Crystal & Space group & Theory & Electron band mass [mₑ] \\
\hline
ZnCdMgAs2 & I4_1/acd, No. 142 & ML-r²SCAN & 0.12 \\